Approximate values from a learned model for known or invented materials (not first-principles results).

Formula; Space group; Case; Theory; Tensile surface stress averaged over directions [N/m]
Ti3Zn2Al; P4/mmm; (100) surface; ML-r²SCAN; 1.42
BaLi2S4Sn(001) surface; I222, no. 23; -; ML-r²SCAN; 0.17
Cs2O6PV(20-1) surface; C2/m, no. 12; -; ML-r²SCAN; 0.23
double perovskite O6Sr2TeZn(101) surface; I4/m, no. 87; -; ML-r²SCAN; -1.39
HfO4Sn(021) surface; Cmmm, no. 65; -; ML-r2SCAN+U; 0.75
Ge3Ta5(111) surface; I4/mcm, no. 140; -; ML-r²SCAN; 2.41
O6PtSiSr3(0001) surface; R-3c, no. 167; -; ML-r2SCAN+U; 0.77
CaAu2Ga; Pnma; (101) surface; ML-r²SCAN; 0.49
MoTa2Zn(101) surface; P4/mmm, no. 123; -; ML-r²SCAN; 2.69
NaZnSb; Pnma; (001) surface; ML-r²SCAN; 0.09
CuLaSi(0001) surface; P63/mmc, no. 194; -; ML-r²SCAN; 0.54
L21 Co2GeMn(110) surface; -; -; ML-r²SCAN; 1.50
Co5N6; P63/mcm; (0001) surface; ML-r²SCAN; 0.52
Cr2GaNi6Pt16W(11-20) surface; P312, no. 149; -; ML-r²SCAN; 2.79
O8Pb3Si(20-21) surface; P3221, no. 154; -; ML-r²SCAN; 0.49
Cl4Zr(118) surface; I41/amd, no. 141; -; ML-r2SCAN+rVV10; 0.10
CuO2Rb3(02-21) surface; R-3m, no. 166; -; ML-r²SCAN; 0.41
AuCu4MnRhS7Sn(110) surface; Cmcm, no. 63; -; ML-r²SCAN; -0.11
NiSeO4; Cmcm; (110) surface; ML-r2SCAN+U; 0.12
Ba5Ge2N6; C2/c; (11-1) surface; ML-r²SCAN; 0.78
TaN; P63/mmc; (0001) surface; ML-r²SCAN; 0.79
NaZnF4; P21/c; (001) surface; ML-r2SCAN+U; 0.25
Mn3Ni2O8(31-1) surface; C2/m, no. 12; -; ML-r2SCAN+U; 1.05
Fe2ZnSi; F-43m; (100) surface; ML-r²SCAN; 2.40